compound, space group, theory, second-order elastic constant C33 [GPa]
KCaP3O9, P-6c2, ML-r²SCAN, 88
LiFe5O3F8, C2/c, ML-r²SCAN+U, 193
C14H4N2O8Ba2, C2/c, ML-r²SCAN+rVV10, 55
Sr3As2, Cmcm, ML-r²SCAN, 62
La2Zn3Ga2, C2/m, ML-r²SCAN, 113
Ho2MgGe2, Pca21, ML-r²SCAN, 144
Y3Mn8C5, Immm, ML-r²SCAN, 225
C12H10Br2N2O4Pt, P-1, ML-r²SCAN+rVV10, 29
Ti4AuZn, P4/mmm, ML-r²SCAN, 157
BaIr2Ge2, Fddd, ML-r²SCAN, 167
BaAu3Ga, P4/nmm, ML-r²SCAN, 106
Ca2In3Cu7Ge2B, R-3, ML-r²SCAN, 131